These calculated values have been blurred a little, so none is exact

compound; space group; system; theory; remark; result
AlN; P63mc; Br migration by the interstitial mechanism, wurtzite, charge +1; approximate r2SCAN meta-GGA; In r2SCAN another form that isn't compact lies up to 0.2 eV below the one that the barrier counts from; 3D migration barrier 1.3 eV
HfO2; Pca21; complex formed by N at the O position and N at the O position; approximate HSE06 hybrid DFT; -; pairing energy ((N_O–N_O)^• from N_O^× + N_O^•, positive if bound) 2.43 eV
SiC; P63mc; Ta hopping between interstitial positions, 4H, neutral charge state, unpaired electrons: 1; approximate r2SCAN meta-GGA; -; Em in the (0 0 1) plane 1.85 eV
GaN; -; complex formed by Ge at the Ga position and C at the N position; approximate HSE06 hybrid DFT; -; pairing energy ((C_N–Ge_Ga)^• from C_N^× + Ge_Ga^•, positive if bound) 0.07 eV
corundum (Al2O3); -; complex formed by Ca at the Al position and Ca at the Al position; approximate HSE06 hybrid DFT; the host may rearrange around Ca_Al–Ca_Al(+1); (1+/0) defect level above the top of the valence band 1.12 eV
diamond cubic Si; Fd-3m; N on Si's site next to S on Si's site; approximate HSE06 hybrid DFT; -; pairing energy (EF at the VBM, positive if bound) 1.9 eV